About these data: all values are estimated by a machine-learned model of the named method and are neither calculated nor measured. Some random noise has been added.

In the ML-r²SCAN description of a substitutional In atom at the boundary between germanium(111) and a film of Pt₃Si (remark: an idealized interface), the segregation energy (energy change on moving the dopant from inside the semiconductor to its most stable interface site) is -0.9 eV.
As for a nearest-neighbor Sn_Ge–Naᵢ pair in diamond-cubic Ge (Fd3̄m, #227), the pair binding energy (neutral defects, positive if bound) with ML-HSE comes out at 0.4 eV.
For a Sc–vacancy defect pair (Sc$_\text{La}$–Vac$_\text{La}$) in hexagonal lanthanum oxide (P$\bar{3}$m1), the association energy (positive = bound) for neutral defects at the ML-HSE level of theory is -0.07 eV.
In the case of Bi occupying one Si site at the silicon(111) face beneath a layer of Hf₃Si₂ (remark: an idealized interface), the interfacial segregation energy (energy at the preferred interface site, taking the semiconductor interior as zero) from ML-r²SCAN is -1.3 eV.
If ML-r²SCAN is used for an interface between VIr and silicon(111) containing one In atom in place of a host Si atom (remark: an idealized interface), the resulting bulk-to-interface segregation energy is -1.1 eV.
Turning to a substitutional B atom at the plane of contact between Hf₂La₂O₇ and silicon(100) (remark: an idealized interface; a learned potential made the glass), the ML-r²SCAN interface segregation energy amounts to -0.6 eV.
In this work, the binding energy (positive if they attract) (between neutral defects) for the Au_Zn–Cl_S pair in cubic ZnS at the ML-HSE level is 3.4 eV.
With ML-r²SCAN, the relaxed work of separation (cost per unit area of detaching the film, with the impurity on the more favourable face) for the cobalt(0001)/hafnium oxide (111) (baddeleyite structure) stack with C impurities at 1.0e15 cm⁻² between the layers (remark: not checked against measurements) is about 1.39 J/m².
If ML-r²SCAN+rVV10 is used for palladium(111) on strontium stannate (001) (orthorhombic perovskite type) with 13.0 atoms of Cl per square nanometre trapped beneath the film (remark: this method failed a lab check: a work of adhesion's change between two substrates), the resulting work of adhesion (energy per area to part the interface into relaxed surfaces, leaving the impurity where the energy is lower) is 1.1 J/m².
The work of separation after relaxation that ML-r²SCAN assigns to titanium nitride (001) on Ru-ended ruthenium monosilicide (111) (caesium chloride type) with an amount of S equivalent to 0.63 ML where the two meet (remark: not checked against measurements) is 0.49 J/m².
Question: For the tin(100)/Sc-ended scandium diboride (0001) (aluminium diboride type) interface after the addition of H impurities at 1.1e15 cm⁻² (remark: this method has passed no lab check, and failed one on pairs that react), what is the work of separation in ML-r²SCAN+rVV10? Answer: 1.2 J/m².
